Estimates from a network trained on simulations for materials that may not exist (not simulated directly):

crystal  space group  theory  single-crystal elastic constant C11 [GPa]
MgCu4Ga3  R-3m  ML-r²SCAN  190
tetragonal Pt<sub>16</sub>Ni<sub>4</sub>ZrLa<sub>3</sub>  I4mm  ML-r²SCAN  280
Ba2Sr3Mg3Ga2Pd2  C2/m  ML-r²SCAN  38
hexagonal Al<sub>6</sub>TiSc<sub>2</sub>  P6/mmm  ML-r²SCAN  220
rhombohedral Cd<sub>2</sub>AgMgSc<sub>4</sub>  R-3m  ML-r²SCAN  131
orthorhombic Ge<sub>3</sub>AgAu<sub>2</sub>  Pca2<sub>1</sub>  ML-r²SCAN  119
KZr3Ga3Ag2AsSe7  P-1  ML-r2SCAN+rVV10  81
orthorhombic Ti<sub>2</sub>Ni<sub>2</sub>CaO<sub>7</sub>  Fmm2  ML-r2SCAN+U  283
cubic AlZrCu<sub>2</sub>  Fm-3m  ML-r²SCAN  193
triclinic CuSi<sub>2</sub>As<sub>2</sub>Ir<sub>4</sub>Pd<sub>2</sub>Au  P1  ML-r²SCAN  285
cubic RhMgP  P2<sub>1</sub>3  ML-r²SCAN  178
tetragonal CaBa<sub>2</sub>O<sub>2</sub>F<sub>2</sub>  I4/mmm  ML-r²SCAN  131
Nb2P  Pmma  ML-r²SCAN  346
monoclinic SnTiCa<sub>2</sub>  P2<sub>1</sub>/m  ML-r²SCAN  74
orthorhombic Zn<sub>14</sub>KGe<sub>10</sub>P<sub>31</sub>  Ibam  ML-r²SCAN  128
MgAu7  Fm-3m  ML-r²SCAN  158